Note: every value here is a machine-learned estimate of the named method's result; none was calculated or measured. Some random noise has been added.

This section concerns rhombohedral oxyfluoride-type YOF(0001) coated with RuAl(110), with H at an areal density of 12.1 nm^-2 at the boundary (remark: this method failed a lab check: a work of adhesion's change between two substrates), whose relaxed interfacial work of separation in ML-estimated r2SCAN+rVV10 is about 0.3 J/m2.
For an interface between HfSi and Ge(110) containing the As-on-Ge substitution (remark: an idealized interface), the ML-estimated r2SCAN segregation energy (final minus initial energy as the dopant leaves the semiconductor interior for the best interface site) is -1.56 eV.
Going by ML-estimated HSE06, the defect-pair binding energy (all species neutral, positive for attraction) for the Sb_S substitutional defect paired with the La-on-Mo substitution at nearest-neighbour distance in MoS2 (P63/mmc) should be 0.2 eV.
Estimated energy of segregation (dopant at the optimal interface site minus dopant in the semiconductor) for W at an interstitial site placed at the RhSi (FeSi type)-on-SiGe(001) interface (remark: an idealized interface) (ML-estimated r2SCAN): about -2.4 eV.
The ML-estimated r2SCAN number for the work of separation (relaxed, with the impurity staying on whichever surface gives the lower energy) of the TiAl(101)/anti-CdI2-type Ta2C(01-12) junction incorporating C at a dose of 1.2e15 cm^-2 (remark: not checked against measurements) is about 3.1 J/m2.
Entry for the Nb(110)/wurtzite-type GaN(10-10) boundary decorated with F at an areal density of 6.1 nm^-2 (remark: not checked against measurements): ML-estimated r2SCAN relaxed work of separation (impurity left on the energetically preferred surface) = about 0.91 J/m².
ML-estimated HSE06 predicts the defect-pair binding energy for P substituting for Si next to the Mn-on-Si substitution in SiGe, ordered as zinc blende (the real alloy is random) (remark: all defects neutral) to be 1.61 eV.
Note on the P_Ge substitutional defect at the Ge(001) face beneath a layer of amorphous HfO2 (remark: an idealized interface; a learned potential made the glass): segregation energy (best interface site versus semiconductor bulk, negative values favour pile-up) with ML-estimated r2SCAN is -1.5 eV.
The complex binding energy (sum of the two neutral formation energies minus that of the neutral pair) obtained with ML-estimated HSE06 for the Au-on-Si substitution adjacent to substitutional Sc in Si is 1.8 eV.
Result for Zr at an interstitial site added to the P2V complex in silicon, ML-estimated HSE06 level, incremental binding energy (separate cluster and interstitial minus the combined complex, all neutral): 2.89 eV.
ML-estimated HSE06 binding energy (cost of moving the two defects far apart, all species neutral) for the Hf interstitial immediately neighbouring the Ta-on-Al substitution in AlAs (F-43m): 1.4 eV.
Turning to CaF2 with an interstitial W atom sitting right next to Te occupying one F site, the ML-estimated HSE06 complex binding energy (sum of the two neutral formation energies minus that of the neutral pair) amounts to about 5.19 eV.
